Properties predicted by machine learning for materials that may not exist (not calculations)

We ran ML-r2SCAN with HSE06 band edges on IrGa on a cadmium telluride (110) substrate (remark: this method failed a lab check) and found that its electron barrier is 0.19 eV.
When silver(111) on top of magnesium fluoride (110) is calculated with ML-r2SCAN+rVV10 with HSE06 band edges, the electron barrier is 2.78 eV.
We ran ML-DFT-r2SCAN on NaLa2SbO6 (P21/c) and found that its static dielectric constant is 18.7.
We ran ML-r2SCAN+rVV10 on amorphous Si31In13Te56 (remark: a learned potential made the glass) and found that its Young's modulus is 23.0 GPa.
When the In0.125Ga0.875As0.6875P0.3125/Hg0.125Zn0.25Cd0.625S0.875Te0.125 heterojunction (substrate: InP(001)) is calculated with ML-HSE06 with spin–orbit coupling (remark: this method failed a lab check), the electron barrier from the first layer into the second is -0.20 eV.
When the point defect Ni_Sr in Sr3NiIrO6 (R-3c) (at the defect's most favorable μ limit) is calculated with ML-r2SCAN with HSE06 band edges (remark: further charges may be stable), the formation energy with Fermi level in mid gap is 1.49 eV.
We ran ML-r2SCAN+rVV10 on P2O5 (Pmmn) (at 300 kelvin) and found that its isotopically pure lattice thermal conductivity is 12.8 W/(m K).
We ran ML-r2SCAN with HSE06 band edges on the point defect La_Sr in SrZn2O3 (Immm) (at the defect's most favorable μ limit) (remark: further charges may be stable) and found that its formation energy with Fermi level in mid gap is -0.26 eV.
We ran ML-DFT-r2SCAN on amorphous S54Zn29Si17 oxide (remark: a learned potential made the glass) and found that its static dielectric constant is 6.06.
We ran ML-DFT-r2SCAN on Hf7TiSi16Pt56 (I4/mmm) and found that its plasma frequency is 2.68 eV.
We ran ML-r2SCAN+rVV10 on Sr(BO3)3·3H2O (R-3) and found that its formation energy is -1.70 eV/atom.
We ran ML-DFT-r2SCAN on RbLaPdO3 (C2/m) and found that its shear modulus is 39.0 GPa.
When NiSi3P4(100) deposited on silicon carbide (100) (F-43m) is calculated with ML-r2SCAN+rVV10 with HSE06 band edges, the valence offset (film less substrate) is 1.73 eV.
When Y3Pd7 (C2/m) is calculated with ML-DFT-r2SCAN, the bulk modulus is 126 GPa.
When Ca2Sb2Te5 (P21/c) is calculated with ML-r2SCAN+rVV10, the shear modulus is 15.1 GPa.
We ran ML-RPBE on BaPaTaO6 (10-10) (P312) and found that its adsorption energy of H by RPBE is 0.53 eV.